Surrogate-model predictions

When substitutional Sc on the Ga site next to the C interstitial in wurtzite GaN (P63mc) is calculated with ML-predicted HSE06, the fixed-charge binding energy (q = +2) is 0.34 eV.
We ran ML-HSE06 on Bi interstitial carrying total charge +5 in HfSiO4 (I41/amd) (zircon-type) and found that its diffusion barrier is 1.77 eV.
We ran surrogate HSE06 on the Mo_Hf-Nb_Hf complex in HfO2 (Pca21) and found that its binding energy (positive if they attract) (Mo_Hf(-3) + Nb_Hf(-1) → Mo_Hf–Nb_Hf(-4)) is -0.02 eV.
We ran ML-predicted HSE06 on Ba migration by the interstitial mechanism in MgO (Fm-3m) (rock-salt, charge +2) and found that its migration energy is 2.36 eV.